Estimated by a model fitted to DFT

| Compound | Symmetry | Case | Functional | Remark | Result |
|---|---|---|---|---|---|
| bixbyite In2O3 | Ia-3 | interstitial Mn next to interstitial vanadium (V, which isn't a vacancy) | ML-predicted HSE06 | shallow levels aren't counted | (2+/+) defect level above the top of the valence band 2.3 eV |
| Ga2O3 | C2/m | -4 state of the Sr_Ga-V_Ga pair, β-phase | ML-HSE06 | - | migration energy 2.4 eV |
| diamond-cubic silicon | - | interstitial vanadium diffusion, +1 charge state | ML-estimated DFT-r2SCAN | - | migration barrier 1.23 eV |
| bixbyite Y2O3 | - | C at a site normally held by Y immediately neighbouring interstitial Co | ML-HSE06 | shallow levels aren't counted | ε(-1/-2) referenced to the valence band edge 4.25 eV |
| germanium | - | nearest-neighbor pair of Zn substituting for Ge and Pd substituting for Ge | surrogate HSE06 | shallow levels aren't counted | E_C − ε(-1/-2) 0.19 eV |
| wurtzite ZnO | - | B on Zn moving with a neighbouring V_Zn [-1] | estimated r2SCAN | - | diffusion barrier 2.03 eV |
| bulk 2H-WS2 | - | Lu at a site normally held by W adjacent to an extra W atom between lattice sites | surrogate HSE06 | - | energy gain upon Lu_W(-1) + W_i(+1) → Lu_W–W_i(0) 0.81 eV |
| diamond | - | Ga_C-O_C pair | ML-estimated HSE06 | - | energy released by the reaction Ga_C(0) + O_C(+1) → Ga_C–O_C(+1) 4.54 eV |
| rutile SnO2 | P42/mnm | Ga on Sn's site next to interstitial Mn | ML-HSE06 | - | binding energy associated with Ga_Sn(-1) + Mn_i(+3) → Ga_Sn–Mn_i(+2) 2.11 eV |
| zircon-type ZrSiO4 | - | nearest-neighbour configuration of Zn substituting for Zr and a single Si vacancy | ML-predicted HSE06 | shallow levels aren't counted | thermodynamic charge transition level (-3/-6) from the valence band 3.54 eV |
| alpha-Al2O3 | R-3c | complex of La in place of one Al atom and Sc at an Al site | ML-HSE06 | - | reaction energy gain for La_Al(+2) + Sc_Al(0) → La_Al–Sc_Al(+2) 0.37 eV |
| Cu2O | Pn-3m | N on O's site next to a vacancy of Cu | ML-estimated HSE06 | - | binding energy evaluated at the valence band's top 1.54 eV |
| monoclinic HfO2 | - | C substituting for O next to As on the Hf sublattice | ML-predicted HSE06 | - | binding energy (positive if they attract) (As_Hf(+1) + C_O(+6) → As_Hf–C_O(+7)) -0.74 eV |
| zinc-blende GaAs | F-43m | Cu on the Ga sublattice and one Nb atom in place of a host Ga atom on neighbouring sites | ML-estimated HSE06 | - | Fermi-level-dependent binding energy at the valence band's top 0.49 eV |
| sphalerite (ZnS) | - | P on Zn's site next to interstitial H | ML-HSE06 | - | binding energy (positive if they attract) (P_Zn(+1) + H_i(-1) → P_Zn–H_i(0)) 1.65 eV |
| NiSi2 | Fm-3m | H_i, fluorite-type | ML-r2SCAN | - | long-range migration barrier 0.64 eV |
| zinc-blende InP | - | interstitial Al carrying total charge +3 | ML-estimated r2SCAN | - | rate-limiting migration barrier 1.42 eV |
| wurtzite GaN | - | C_i interstitial beside phosphorus replacing a gallium atom | ML-estimated HSE06 | shallow levels aren't counted | +1/0 transition level relative to the CBM (downward) 0.81 eV |
| indium gallium zinc oxide | P2/m, monoclinic | complex of the vanadium interstitial and a vacancy on the In sublattice, atomically ordered alloy | ML-estimated HSE06 | shallow levels aren't counted | (+/2+) CTL above the VBM 0.28 eV |
| HfSiO4 | I41/amd | substitutional Te on the O sublattice beside Mg replacing a Si atom | estimated HSE06 | shallow levels aren't counted | +4/+3 level relative to the VBM 0.95 eV |
| beta-Si3N4 | - | interstitial Fe beside In replacing a Si atom | ML-HSE06 | shallow levels aren't counted | transition level above valence band (+2/+1) 0.46 eV |
| wurtzite AlN | - | first-neighbour pair formed by one Sn atom in place of a host Al atom and interstitial K | estimated HSE06 | shallow levels aren't counted | ε(0/-1) − E_V 5.45 eV |
| 2H-MoS2 | P63/mmc | nearest-neighbor pair of substitutional W on the Mo sublattice and a Te atom occupying a S site | surrogate HSE06 | - | association energy for Te_S(0) + W_Mo(0) → Te_S–W_Mo(0) -0.04 eV |
| sinoite (Si2N2O) | - | nearest-neighbor pair of a copper interstitial and fluorine replacing an oxygen atom | surrogate HSE06 | - | binding energy associated with F_O(-1) + Cu_i(-1) → F_O–Cu_i(-2) 0 eV |
| zinc-blende AlAs | F-43m | Hf on the Al sublattice in the first coordination shell of the N_i defect | ML-estimated HSE06 | - | complex binding energy, Hf_Al(+1) + N_i(-1) → Hf_Al–N_i(0) 1 eV |
| α-SnO | P4/nmm | P_Sn-Y_Sn complex | ML-HSE06 | shallow levels aren't counted | +2/0 charge-state transition energy above the VBM 0.25 eV |
| In0.5Ga0.5As, with In and Ga in alternate (001) planes (the real alloy is mostly random) | - | +1 state of interstitial Li atoms | ML-estimated r2SCAN | - | migration barrier 0.47 eV |
| BeO | P63mc | Ga migration by the interstitial mechanism, wurtzite, charge +1 | ML-estimated r2SCAN | - | migration barrier 0.96 eV |
| 4H-SiC | - | Ni_Si with a neighbouring V_Si carrying total charge +1 | ML-estimated r2SCAN | - | migration barrier 4.53 eV |
| Co | - | substitutional Cr on the Co sublattice diffusing with a Co vacancy, hcp | surrogate r2SCAN | - | rate-limiting migration barrier 0.77 eV |
| C-type Sc2O3 | - | Sn on Sc's site next to Zr on Sc's site | ML-estimated HSE06 | shallow levels aren't counted | transition level above valence band (+2/0) 4.05 eV |
| h-BN | P63/mmc | substitutional Be on the B site next to substitutional Nb on the B site | ML-HSE06 | shallow levels aren't counted | +1/0 transition level relative to the CBM (downward) 2.83 eV |